These calculated values have been blurred a little, so none is exact.

Density functional theory with approximate DFT-r2SCAN puts the metastable E(-1/-2) - E_VBM for hydrogen at an interstitial site paired with phosphorus substituting for silicon in hafnon (HfSiO4) at about 4.48 eV.
For the gallium vacancy paired with a zinc antisite on the gallium site in InGaZnO4 (P2/m, chemically ordered alloy) (remark: the host may rearrange around Zn_Ga–v_Ga(-1)), the approximate DFT-HSE06 metastable E(-1/-2) - E_VBM is 1.80 eV.
The metastable E(+1/0) - E_VBM for sodium at an interstitial site paired with substitutional carbon in Si-I (remark: the host may rearrange around C_Si–Na_i(0)), according to approximate DFT-HSE06, is 0.70 eV.
Approximate DFT-r2SCAN puts the metastable E(+1/0) - E_VBM for oxygen substituting for arsenic paired with nitrogen substituting for arsenic in zinc-blende GaAs at 0.9 eV.
Here the metastable E(+2/+1) - E_VBM for oxygen substituting for nitrogen paired with oxygen substituting for nitrogen in beta-Si3N4 is given by approximate DFT-r2SCAN as about 3.20 eV.
